{"formula": "La6Ti2Zn12CoSn3", "sg": "R3m, rhombohedral", "xc": "ML-r2SCAN", "interband ε2 at 1 eV": 40.3}
{"formula": "Pt2Sn5", "sg": "R-3m, rhombohedral", "xc": "ML-r2SCAN", "interband ε2 at 1 eV": 42.0}
{"formula": "Ta3Ni2Ru", "sg": "P4/mmm, tetragonal", "xc": "ML-r2SCAN", "interband ε2 at 1 eV": 45.2}
{"formula": "PdNi8Ge2", "sg": "Immm, orthorhombic", "xc": "ML-r2SCAN", "interband ε2 at 1 eV": 52.5}
{"formula": "ZrNi12Ge3", "sg": "P4/mmm, tetragonal", "xc": "ML-r2SCAN", "interband ε2 at 1 eV": 63}
{"formula": "HfTi2Sb2", "sg": "P4/mbm, tetragonal", "xc": "ML-r2SCAN", "interband ε2 at 1 eV": 37.5}
{"formula": "MgLiGa2", "sg": "P4/mmm", "xc": "ML-r2SCAN", "interband ε2 at 1 eV": 26.7}
{"formula": "SnNb2Pd", "sg": "P-6, hexagonal", "xc": "ML-r2SCAN", "interband ε2 at 1 eV": 40.5}